ML estimates for known or invented materials:

Calculations on the junction between SrGe0.25Sn0.75O3 and CaTiO3, coherently strained to (001)-oriented NdGaO3 with an ML model of a dielectric-dependent hybrid + spin-orbit coupling (remark: this method failed a lab check) yield a conduction band offset Ec(CaTiO3) − Ec(SrSn0.75Ge0.25O3) of 0.11 eV. Calculations on the junction between Y0.5La0.5ScO3 and PbSnO3, coherently strained to (001)-oriented BaTiO3 with an ML model of a dielectric-dependent hybrid + spin-orbit coupling (remark: this method failed a lab check) yield a conduction band offset Ec(PbSnO3) − Ec(La0.5Y0.5ScO3) of -2.63 eV. Calculations on KTa0.5Nb0.5O3/KNbO3 on NaTa0.25Sb0.75O3(001) with an ML model of a dielectric-dependent hybrid + spin-orbit coupling (remark: this method failed a lab check) yield a conduction band offset Ec(KNbO3) − Ec(KTa0.5Nb0.5O3) of -0.31 eV. Calculations on SrHf0.25Sn0.75O3/PbTiO3 on Ba0.5Sr0.5TiO3(001) with an ML model of a dielectric-dependent hybrid + spin-orbit coupling (remark: this method failed a lab check) yield a conduction band offset Ec(PbTiO3) − Ec(SrHf0.25Sn0.75O3) of -1.41 eV. With an ML model of a dielectric-dependent hybrid + spin-orbit coupling, we obtain for the junction between SrSnO3 and K0.5Na0.5Ta0.5Nb0.5O3, coherently strained to (001)-oriented PbZr0.25Ti0.75O3 (remark: this method failed a lab check) a conduction band offset Ec(K0.5Na0.5Ta0.5Nb0.5O3) − Ec(SrSnO3) of -0.57 eV. With an ML model of a dielectric-dependent hybrid + spin-orbit coupling, we obtain for the junction between β-Al1.5In0.25Ga0.25O3 and β-AlGa0.5In0.5O3, coherently strained to (010)-oriented β-Al0.5Ga1.5O3 (remark: this method failed a lab check) a conduction band offset Ec(β-AlIn0.5Ga0.5O3) − Ec(β-Al1.5In0.25Ga0.25O3) of -1.01 eV. Calculations on CaHfO3/PbZrO3 on PbHfO3(001) with an ML model of a dielectric-dependent hybrid + spin-orbit coupling (remark: this method failed a lab check) yield a conduction band offset Ec(PbZrO3) − Ec(CaHfO3) of -1.90 eV. With an ML model of a dielectric-dependent hybrid + spin-orbit coupling, we obtain for the junction between NaTaO3 and KTaO3, coherently strained to (001)-oriented LaGaO3 (remark: this method failed a lab check) a conduction band offset Ec(KTaO3) − Ec(NaTaO3) of -0.50 eV. With an ML model of a dielectric-dependent hybrid + spin-orbit coupling, we obtain for the junction between BaGe0.5Ti0.5O3 and KTaO3, coherently strained to (001)-oriented AgNbO3 (remark: this method failed a lab check) a conduction band offset Ec(KTaO3) − Ec(BaTi0.5Ge0.5O3) of -0.89 eV. Calculations on the junction between SrHfO3 and BiLu0.75Sc0.25O3, coherently strained to (001)-oriented SrTiO3 with an ML model of a dielectric-dependent hybrid + spin-orbit coupling (remark: this method failed a lab check) yield a conduction band offset Ec(BiSc0.25Lu0.75O3) − Ec(SrHfO3) of -1.41 eV. With an ML model of a dielectric-dependent hybrid + spin-orbit coupling, we obtain for the junction between NaSb0.75Ta0.25O3 and PbGe0.75Ti0.25O3, coherently strained to (001)-oriented LaGaO3 (remark: this method failed a lab check) a conduction band offset Ec(PbTi0.25Ge0.75O3) − Ec(NaTa0.25Sb0.75O3) of -0.04 eV. With an ML model of a dielectric-dependent hybrid + spin-orbit coupling, we obtain for the junction between CaTi0.75Hf0.25O3 and NaSbO3, coherently strained to (001)-oriented KNbO3 (remark: this method failed a lab check) a conduction band offset Ec(NaSbO3) − Ec(CaHf0.25Ti0.75O3) of -1.75 eV. With an ML model of a dielectric-dependent hybrid + spin-orbit coupling, we obtain for β-Al1.5Ga0.5O3/β-AlGaO3 on β-Al0.5Ga1.5O3(001) (remark: this method failed a lab check) a conduction band offset Ec(β-AlGaO3) − Ec(β-Al1.5Ga0.5O3) of -0.39 eV. With an ML model of a dielectric-dependent hybrid + spin-orbit coupling, we obtain for PbHfO3/LaAlO3 on SrTiO3(001) (remark: this method failed a lab check) a conduction band offset Ec(LaAlO3) − Ec(PbHfO3) of 1.47 eV. Calculations on the junction between β-Al0.75In0.5Ga0.75O3 and β-Al1.25In0.25Ga0.5O3, coherently strained to (001)-oriented β-Al0.5In0.25Ga1.25O3 with an ML model of a dielectric-dependent hybrid + spin-orbit coupling (remark: this method failed a lab check) yield a conduction band offset Ec(β-Al1.25In0.25Ga0.5O3) − Ec(β-Al0.75In0.5Ga0.75O3) of 0.58 eV. With an ML model of a dielectric-dependent hybrid + spin-orbit coupling, we obtain for NaSbO3/K0.5Na0.5Ta0.25Nb0.75O3 on SrTiO3(001) (remark: this method failed a lab check) a conduction band offset Ec(K0.5Na0.5Ta0.25Nb0.75O3) − Ec(NaSbO3) of 0.63 eV. With an ML model of a dielectric-dependent hybrid + spin-orbit coupling, we obtain for the junction between BaTi0.5Zr0.5O3 and Y0.5La0.5ScO3, coherently strained to (001)-oriented SrSn0.5Ti0.5O3 (remark: this method failed a lab check) a conduction band offset Ec(La0.5Y0.5ScO3) − Ec(BaZr0.5Ti0.5O3) of 2.25 eV. With an ML model of a dielectric-dependent hybrid + spin-orbit coupling, we obtain for the junction between AgNbO3 and LaScO3, coherently strained to (001)-oriented SrTiO3 (remark: this method failed a lab check) a conduction band offset Ec(LaScO3) − Ec(AgNbO3) of 3.20 eV. With an ML model of a dielectric-dependent hybrid + spin-orbit coupling, we obtain for β-Al0.75Ga1.25O3/β-Al1.5Ga0.5O3 on β-Al0.75In0.25GaO3(001) (remark: this method failed a lab check) a conduction band offset Ec(β-Al1.5Ga0.5O3) − Ec(β-Al0.75Ga1.25O3) of 0.64 eV. Calculations on the junction between Sr0.5Ca0.5Zr0.75Sn0.25O3 and PbSnO3, coherently strained to (001)-oriented Ba0.5Ca0.5HfO3 with an ML model of a dielectric-dependent hybrid + spin-orbit coupling (remark: this method failed a lab check) yield a conduction band offset Ec(PbSnO3) − Ec(Sr0.5Ca0.5Zr0.75Sn0.25O3) of -2.17 eV. With an ML model of a dielectric-dependent hybrid + spin-orbit coupling, we obtain for the junction between BaTiO3 and LaLuO3, coherently strained to (001)-oriented PrScO3 (remark: this method failed a lab check) a conduction band offset Ec(LaLuO3) − Ec(BaTiO3) of 3.58 eV. With an ML model of a dielectric-dependent hybrid + spin-orbit coupling, we obtain for the junction between BiLuO3 and SrHfO3, coherently strained to (001)-oriented Ba0.5Sr0.5Zr0.5Ti0.5O3 (remark: this method failed a lab check) a conduction band offset Ec(SrHfO3) − Ec(BiLuO3) of 1.44 eV. Calculations on the junction between PbHfO3 and Pb0.5Sr0.5SnO3, coherently strained to (001)-oriented PrScO3 with an ML model of a dielectric-dependent hybrid + spin-orbit coupling (remark: this method failed a lab check) yield a conduction band offset Ec(Sr0.5Pb0.5SnO3) − Ec(PbHfO3) of -0.44 eV. With an ML model of a dielectric-dependent hybrid + spin-orbit coupling, we obtain for the junction between SrSnO3 and SrHfO3, coherently strained to (001)-oriented LaScO3 (remark: this method failed a lab check) a conduction band offset Ec(SrHfO3) − Ec(SrSnO3) of 2.28 eV. Calculations on the junction between β-Ga0.5Al1.5O3 and β-AlGaO3, coherently strained to (010)-oriented β-AlIn0.5Ga0.5O3 with an ML model of a dielectric-dependent hybrid + spin-orbit coupling (remark: this method failed a lab check) yield a conduction band offset Ec(β-AlGaO3) − Ec(β-Al1.5Ga0.5O3) of -0.37 eV. Calculations on the junction between Ca0.5Sr0.5HfO3 and PbTiO3, coherently strained to (001)-oriented La0.5Bi0.5Al0.75Sc0.25O3 with an ML model of a dielectric-dependent hybrid + spin-orbit coupling (remark: this method failed a lab check) yield a conduction band offset Ec(PbTiO3) − Ec(Sr0.5Ca0.5HfO3) of -2.49 eV. Calculations on the junction between LaY0.5Sc0.5O3 and LaSc0.75Al0.25O3, coherently strained to (001)-oriented NdGaO3 with an ML model of a dielectric-dependent hybrid + spin-orbit coupling (remark: this method failed a lab check) yield a conduction band offset Ec(LaAl0.25Sc0.75O3) − Ec(LaSc0.5Y0.5O3) of -0.30 eV. With an ML model of a dielectric-dependent hybrid + spin-orbit coupling, we obtain for the junction between PbTiO3 and K0.5Ag0.5Ta0.5Nb0.5O3, coherently strained to (001)-oriented K0.5Ag0.5NbO3 (remark: this method failed a lab check) a conduction band offset Ec(K0.5Ag0.5Ta0.5Nb0.5O3) − Ec(PbTiO3) of -0.14 eV. Calculations on PbZr0.25Ti0.75O3/La0.5Y0.5ScO3 on KTaO3(001) with an ML model of a dielectric-dependent hybrid + spin-orbit coupling (remark: this method failed a lab check) yield a conduction band offset Ec(La0.5Y0.5ScO3) − Ec(PbZr0.25Ti0.75O3) of 2.88 eV. Calculations on β-Al0.5In0.25Ga1.25O3/β-Al0.5In0.5GaO3 on β-Ga2O3(−201) with an ML model of a dielectric-dependent hybrid + spin-orbit coupling (remark: this method failed a lab check) yield a conduction band offset Ec(β-Al0.5In0.5GaO3) − Ec(β-Al0.5In0.25Ga1.25O3) of -0.17 eV. Calculations on the junction between NaSbO3 and CaZrO3, coherently strained to (001)-oriented AgNbO3 with an ML model of a dielectric-dependent hybrid + spin-orbit coupling (remark: this method failed a lab check) yield a conduction band offset Ec(CaZrO3) − Ec(NaSbO3) of 3.39 eV. Calculations on the junction between NaTaO3 and Sr0.5Ba0.5ZrO3, coherently strained to (001)-oriented KTa0.5Nb0.5O3 with an ML model of a dielectric-dependent hybrid + spin-orbit coupling (remark: this method failed a lab check) yield a conduction band offset Ec(Ba0.5Sr0.5ZrO3) − Ec(NaTaO3) of 1.22 eV.